ML estimates for materials that may not exist (not simulated directly):

Calculations on monolayer PdSe$_2$ supported on Ta(110) with ML-r²SCAN+rVV10 yield an unrelaxed work of separation W$_{sep}$ of 5.6 J/m2.
With ML-r2SCAN, we obtain for a crystalline IrRu/a-ZrO$_2$ stack, interfacial oxygen 7 nm⁻² (remark: a learned potential made the glass; this method failed a lab check) an effective gate work function φ$_m$,eff of 5.8 eV.
With ML-r²SCAN+rVV10, we obtain for Y8Sn3SiTe4 (space group I-4m2) a ħω_p of 1.7 eV.
With ML-r²SCAN+rVV10, we obtain for monoclinic K$_2$HgSnI$_4$ (space group No. 12) an effective mass of a hole (m*$_h$) of 1.1 m₀.
With ML-HSE06 + SOC, we obtain for Si$_{0.75}$Ge$_{0.15625}$Sn$_{0.09375}$/Ge, pseudomorphic on Si$_{0.75}$Ge$_{0.25}$(110) (remark: this method failed a lab check) a valence-band offset (Si$_{0.75}$Ge$_{0.15625}$Sn$_{0.09375}$ minus Ge) of -0.5 eV.
With ML-r²SCAN with hybrid band edges, we obtain for an a-Zr$_{0.7}$Ti$_{0.3}$O$_2$/4H-SiC gate stack (remark: a learned potential made the glass; this method failed a lab check) a conduction band discontinuity (Zr$_{0.7}$Ti$_{0.3}$O$_2$ minus 4H-SiC) of 0.0 eV.
Calculations on amorphous SiO2/HfO2 with an oxide layer of 50% Lu and 50% P with ML-r2SCAN (remark: a learned potential made the glass; this method failed a lab check; the HfO2 is largely crystalline) yield a change in threshold voltage of -0.27 V.
Calculations on orthorhombic lanthanum ultraphosphate (010) (from the bulk band edges) with ML-HSE06 yield a valence band maximum below the vacuum level of 10.9 eV.
With ML-r²SCAN+U, we obtain for monoclinic K$_2$FeGeSi$_2$O$_9$ (space group No. 11) a formation energy of -2.3 eV per atom.
With ML-r2SCAN, we obtain for a Cr$_3$Tl/a-Al$_2$O$_3$ stack (remark: a learned potential made the glass; this method failed a lab check) an effective gate work function φ$_m$,eff of 4.1 eV.
With ML-r²SCAN+rVV10 with HSE06 band edges, we obtain for Sn(100) on YAlO3(010) (orthorhombic perovskite structure) a Schottky barrier Φ$_n$ of 3.8 eV.
Calculations on the (111) surface of Sr3Ta3Cu12Os4 (space group Pmmm) with ML-r2SCAN yield a work function φ of 3.5 eV.
Calculations on P6/mmm TaB2(10-12) on P-3m1 Ge2As2Te5(0001) with ML-r²SCAN+rVV10 with HSE06 band edges (remark: this method failed a lab check) yield a Schottky barrier Φ$_n$ of 0.0 eV.
With ML-HSE06 + SOC, we obtain for GaAs$_{1-x}$P$_x$ (x = 0.3125)/GaAs$_{1-x}$P$_x$ (x = 0.0625), pseudomorphic on GaAs(001) (remark: this method failed a lab check) a valence-band offset (GaAs$_{0.6875}$P$_{0.3125}$ minus GaAs$_{0.9375}$P$_{0.0625}$) of -0.1 eV.
With ML-r²SCAN+rVV10, we obtain for amorphous Ti71Ta29 oxynitride with 14% N (remark: a learned potential made the glass) a Young's modulus (Y) of 128 GPa.
Calculations on amorphous Al92Co8 oxide with ML-r²SCAN+rVV10 (remark: a learned potential made the glass) yield a Young's modulus (Y) of 162 GPa.
With ML-HSE06, we obtain for tetragonal Cu$_2$CrSiS$_4$ (301) (space group No. 121) (from the bulk band edges) a valence band maximum below the vacuum level of 6.0 eV.
Calculations on amorphous Ca39Si37Y24 oxynitride with 28% N with ML-r²SCAN with HSE06's shift (remark: a learned potential made the glass; this method failed a lab check) yield a predicted optical band gap E$_g$ from the Tauc plot of 4.4 eV.
With ML-HSE06 + SOC, we obtain for Hg$_x$Cd$_{1-x}$Te (x = 0.6875)/GaAs$_{1-x}$Sb$_x$ (x = 0.25), pseudomorphic on GaAs(001) (remark: this method failed a lab check) a valence-band offset (Hg$_{0.6875}$Cd$_{0.3125}$Te minus GaAs$_{0.75}$Sb$_{0.25}$) of 0.5 eV.
With ML-r2SCAN, we obtain for a WMn/a-ZrO$_2$ stack (remark: a learned potential made the glass) an unrelaxed work of separation of 3.1 J/m2.
With an ML model of a dielectric-dependent hybrid + SOC, we obtain for PbTiO$_3$/K$_x$Na$_{1-x}$NbO$_3$ (x = 0.5), pseudomorphic on NdGaO$_3$(001) (remark: this method failed a lab check) a conduction-band offset (K$_{0.5}$Na$_{0.5}$NbO$_3$ minus PbTiO$_3$) of -0.4 eV.
With ML-r²SCAN+rVV10 with HSE06 band edges, we obtain for the YOF(0001)/Ta$_3$N$_5$(001) heterojunction a valence-band offset (YOF minus Ta$_3$N$_5$) of -2.5 eV.
Calculations on cubic AlSi$_{23}$ (100) (space group No. 223) with ML-r2SCAN yield a γ$_{surf}$ of 1.1 J/m2.
With ML-r²SCAN+U, we obtain for monoclinic strontium scandate (space group No. 11) an effective mass of a hole (m*$_h$) of 2.1 m₀.